Estimated by a model fitted to DFT

surrogate r2SCAN+rVV10 run on Pm-3m Ni3Si(110) on P63/mmc Dy(10-10) finished: separation work = 3.94 J/m2
surrogate r2SCAN+rVV10 run on yttrium(0001)/lithium tantalate (101̄0) (lithium niobate structure) (remark: this method failed a lab check: a work of adhesion's change between two substrates) finished: ideal work of separation (W_sep) = 2.07 J/m2
surrogate r2SCAN+rVV10 run on film of ScPt(110) on magnesium tungstate (010) (remark: this method failed a lab check: work of separation) finished: separation work = 1.15 J/m2
surrogate r2SCAN+rVV10 run on I4/mmm NbGa3(001) on Fm-3m YN(100) (remark: this method failed a lab check: work of separation) finished: separation work = 1.31 J/m2